Machine-learning estimates, not calculations

Crystal  Theory  Remark  Work of separation [J/m²]
IrO2 (110) covered by TiB (101)  ML-estimated r2SCAN+rVV10  -  5.61
CaTe (100) covered by PtCoO2 (01-12)  ML-estimated r2SCAN+rVV10  this method failed a lab check: work of separation  1.09
I4/mcm Mo5Si3(100) on Fm-3m NdSe(100)  ML-estimated r2SCAN+rVV10  -  2.3
La2GeI2 (0001) covered by PtIn2 (111)  ML-estimated r2SCAN+rVV10  this method failed a lab check: work of separation  0.34
interface between Ce (111) and CaO (110) (rock salt type)  ML-estimated r2SCAN+rVV10  this method failed a lab check: a work of adhesion's change between two substrates  1.8
V3B4 (001) covered by Ti2GaN (0001)  ML-estimated r2SCAN+rVV10  -  4.79
Y6WO12 (01-12) covered by CaTi2O4 (010)  ML-estimated r2SCAN+rVV10  this method failed a lab check: work of separation  1.91
PbS (100) covered by cubic GaN (110)  ML-estimated r2SCAN+rVV10  -  0.85